Estimates from a network trained on simulations for materials that may not exist:

With ML-HSE06, we obtain for Li2VO2Cl (space group C2/m) an electronic dielectric constant of 3.8. With ML-HSE06, on the structure from r2SCAN+U, we obtain for SrCu3Sn4O12 (space group Im-3) an electronic dielectric constant of 4.3. Calculations on BaNaZrSb3F16 (space group P2_1/c) with ML-HSE06 yield an electronic dielectric constant of 2.5. With ML-r2SCAN+U and HSE06, we obtain for YRh3O6 (space group C2/m) an electronic dielectric constant of 5.6. With ML-r2SCAN, we obtain for SrMn3O6 (space group Cmmm) a r2SCAN electronic dielectric constant of 6.8. With ML-r2SCAN, we obtain for CaBi2Nb2O9 (space group Cmc21) a r2SCAN electronic dielectric constant of 5.3. Calculations on CsInZnSe3 (space group Cmcm) with ML-r2SCAN yield a r2SCAN electronic dielectric constant of 5.9. Calculations on KY5S12O32 (space group P2/m) with ML-r2SCAN yield a r2SCAN electronic dielectric constant of 2.9.